Surrogate-model predictions for real and hypothetical materials (not first-principles results)

Ir (100) (Fm-3m) grown on Fe (110) (Im-3m) by ML-r2SCAN+rVV10 -> shortest nearest-neighbour distance across the interface 2.47 Å
HoRh (110) (Pm-3m) grown on Bi2GeO5 (100) (Cmc21) by ML-r2SCAN+rVV10 -> shortest nearest-neighbour distance across the interface 2.14 Å
Pt2B (0001) (P63/mmc) grown on Ba2ZrO4 (001) (I4/mmm) by ML-r2SCAN+rVV10 -> shortest nearest-neighbour distance across the interface 2.14 Å
MnSe (100) (Fm-3m) grown on AgCoO2 (10-10) (P63/mmc) by ML-r2SCAN+rVV10 -> shortest nearest-neighbour distance across the interface 2.06 Å
Sn (100) (I41/amd) grown on MgAu (110) (Pm-3m), lattice match 3 by ML-r2SCAN+rVV10 -> shortest nearest-neighbour distance across the interface 2.79 Å
NdScO3 (100) (Pnma) grown on SrCO3 (001) (Pnma), lattice match 2 by ML-r2SCAN+rVV10 -> shortest nearest-neighbour distance across the interface 2.31 Å
ScGe (010) (Cmcm) grown on In4Te3 (010) (Pnnm) by ML-r2SCAN+rVV10 -> shortest nearest-neighbour distance across the interface 2.80 Å
Mg2Ge (110) (Fm-3m) grown on Cu2ZnSiTe4 (001) (I-42m) by ML-r2SCAN+rVV10 -> shortest nearest-neighbour distance across the interface 2.40 Å
Ta2O5 (100) (C2/c) grown on Y2S3 (10-1) (P21/m) by ML-r2SCAN+rVV10 -> shortest nearest-neighbour distance across the interface 2.32 Å
LaNbO4 (010) (C2/c) grown on La2BiO2 (103) (I4/mmm) by ML-r2SCAN+rVV10 -> shortest nearest-neighbour distance across the interface 2.34 Å
P-3m1 Li2CeP2(0001) on Fm-3m TaN(100), fit 2 by ML-r2SCAN+rVV10 -> shortest nearest-neighbour distance across the interface 2.01 Å
LuNbO4 (010) (C2/c) grown on LaSF (001) (P4/nmm) by ML-r2SCAN+rVV10 -> shortest nearest-neighbour distance across the interface 2.45 Å
Pt (111) (Fm-3m) grown on Be (0001) (P63/mmc), lattice match 2 by ML-r2SCAN+rVV10 -> shortest nearest-neighbour distance across the interface 2.18 Å
Al (111) (Fm-3m) grown on CaP (10-10) (P-62m) by ML-r2SCAN+rVV10 -> shortest nearest-neighbour distance across the interface 2.47 Å
HfO2 (001) (P42/nmc) grown on GaTaO4 (010) (P2/c) by ML-r2SCAN+rVV10 -> shortest nearest-neighbour distance across the interface 2.01 Å
BaF2 (110) (Fm-3m) grown on Hf (0001) (P63/mmc) by ML-r2SCAN+rVV10 -> shortest nearest-neighbour distance across the interface 2.13 Å
CoSn (0001) (P6/mmm) grown on La2O2S (0001) (P-3m1) by ML-r2SCAN+rVV10 -> shortest nearest-neighbour distance across the interface 1.96 Å
Ti2GaN (10-10) (P63/mmc) grown on BaTiO3 (110) (P4mm) by ML-r2SCAN+rVV10 -> shortest nearest-neighbour distance across the interface 1.88 Å
Pt (111) (Fm-3m) grown on SrCaGe (100) (Pnma) by ML-r2SCAN+rVV10 -> shortest nearest-neighbour distance across the interface 2.48 Å
R-3m RbPrSe2(10-11) on Fm-3m MgS(100) by ML-r2SCAN+rVV10 -> shortest nearest-neighbour distance across the interface 2.70 Å
ZnCN2 (110) (I-42d) grown on CaSe (100) (Fm-3m), lattice match 2 by ML-r2SCAN+rVV10 -> shortest nearest-neighbour distance across the interface 2.41 Å
GaF3 (01-12) (R-3c) grown on Ga2O3 (100) (C2/m) by ML-r2SCAN+rVV10 -> shortest nearest-neighbour distance across the interface 1.93 Å
CaO2H2 (0001) (P-3m1) grown on Bi2S3 (100) (Pnma) by ML-r2SCAN+rVV10 -> shortest nearest-neighbour distance across the interface 2.28 Å
Zr (10-11) (P63/mmc) grown on MgTiO3 (0001) (R-3) by ML-r2SCAN+rVV10 -> shortest nearest-neighbour distance across the interface 2.18 Å